Estimates, from a fitted model

For each compound: ML-estimated volume modulus [GPa]; ML-estimated Debye temperature [K]
CsRbAgBiCl6 25.3, 160
MgBi 35.3, 160
CsCaZr2H11 33.6, 370
KHF₁.₄Cl₀.₆ 22.4, 280
B₀.₆₇C₀.₂₆N₀.₇₄ 102, 920
SrGe6 59, 280
Dy2CaAl2O7 185, 600
Na₂Co(CO₃)₂ 65, 460